- KGaSn7 [P-43m], (100) surface: ML-r2SCAN meta-GGA E_vac − EF 3.76 eV
- melt-quenched amorphous P48Se29S23: ML-r²SCAN+rVV10 (remark: a learned potential made the glass) volumetric mass density 3.04 g cm⁻³
- orthorhombic RaAgAuGeS4 [P21212], Ge(S): ML-r²SCAN+rVV10 with HSE06 band edges (remark: further charges may be stable) transition level ε(0/−1) measured from the VBM 1.18 eV
- Mg2GeS4 [Pnma], Na on Mg's site, in the growth that favours it most: ML-r²SCAN with HSE06 band edges (remark: further charges may be stable) formation energy ΔEf with the Fermi level at the center of the bandgap 0.24 eV
- Ti2Pd3 on a GaN (000-1) substrate: ML-r2SCAN meta-GGA interfacial energy per unit area (γ_int) 0.69 J/m2
- orthorhombic Cs4NiPtAs4 [Pnnm]: ML-r2SCAN meta-GGA modulus of rigidity (G) 9.8 GPa
- Na2Mg2HfO5 [C2/m]: ML-r2SCAN meta-GGA modulus of rigidity (G) 79 GPa
- cubic YNi7S12 [Im-3], v(S)^{0}, S-rich: ML-r²SCAN+U formation energy 1.38 eV
- trigonal MgHfGa2B3 [P-3m1], (0001)-oriented surface: ML-r2SCAN meta-GGA E_vac − EF 4.48 eV
- amorphous Hf80La8Y8Al4 oxide: ML-r²SCAN+rVV10 (remark: a learned potential made the glass) volumetric mass density 8.68 g cm⁻³
- V2TcOs [Fm-3m], (331) surface: ML-r2SCAN meta-GGA E_vac − EF 4.38 eV
- melt-quenched amorphous Si0.55B0.33Mg0.12O0.605N0.74: ML-r²SCAN+rVV10 (remark: a learned potential made the glass) formation energy relative to the pure elements -1.77 eV per atom
- monoclinic Ca4Si3H4Ru2O13 [C2/m]: ML-r2SCAN meta-GGA me* 8.0 m_e
- melt-quenched amorphous Ga33Se67: ML-r²SCAN with HSE06's shift (remark: a learned potential made the glass; this method failed a lab check) estimated optical band gap Eg from the Tauc plot 1.59 eV
- ZnIn2SnP4 [I-42m], Li on Sn's site: ML-r²SCAN with HSE06 band edges (remark: further charges may be stable) transition level ε(0/−1) measured from the VBM 0.25 eV
- monoclinic BiC2IO6 [C2/c], at 300 K: ML-r2SCAN meta-GGA κL (isotopically pure) 1.43 W/m-K
- tetragonal TiNi4ZnGa2 [P4/mmm], (111)-oriented surface: ML-r2SCAN meta-GGA E_vac − EF 4.33 eV
- monoclinic dibarium trisilicate [P21/c], Zn(Si): ML-HSE06 hybrid DFT (remark: further charges may be stable) transition level ε(0/−1) measured from the VBM 1.52 eV
- amorphous Ti88Te12 oxynitride with 11% N: ML-r²SCAN+rVV10 (remark: a learned potential made the glass) formation energy relative to the pure elements -2.86 eV per atom
- melt-quenched amorphous Ga28Ge13Te59: ML-r²SCAN with HSE06's shift (remark: a learned potential made the glass; this method failed a lab check) estimated optical band gap Eg from the Tauc plot 0.80 eV
- Cmcm BaPd(010) on P6/mmm ThIr5(10-10), fit 4: ML-r²SCAN+rVV10 (remark: this method failed a lab check) work of separation (WoS) 2.36 J/m2
- monoclinic C7H8Br3N [P21/c]: ML-r²SCAN+rVV10 me* 4.7 m_e
- trigonal YBiMoO6 [P-31c]: ML-r2SCAN meta-GGA bulk modulus B0 136 GPa
- melt-quenched amorphous As27S51Te22: ML-r²SCAN+rVV10 (remark: a learned potential made the glass) formation energy relative to the pure elements 0.01 eV per atom